Estimates, from a fitted model

# ML-estimated melting point T_m [K]; ML-estimated shear modulus G [GPa]
CuP: 980 45.2
Br22Rb6Sb4Si: 750 6.4
Tl3SbI6: 610 7.5
Fe7Ge6Sc: 1400 84
CsGaH4: 470 5.2
InSbV: 1200 40.0
SiZn2: 990 51
EuK4Mg8: 720 10.3
Br4Te: 450 5.6
Na2CdGeO4 (Pmn21): 1400 23.9
Cs3DyI6: 980 5.1
GdS0.808Se0.202O0.015: 2500 46.1
Br6K3Tl (I4/mmm): 660 5.7
CoCrGe10Ti15: 1900 85
VC0.7905O0.1395: 2500 163
FeH3O4RbS: 720 16.8
Hg0.7Cd0.3In2S4: 1200 22.6
Cu3O2S2Ta: 1300 26.7
Ba0.5Sr0.5O: 2300 45.4
Br3I: 340 5.3
Br6N6: 240 4.25
ErV2: 1500 26.0
BaBr2O12Te3: 1000 22.6
MoP3: 1600 104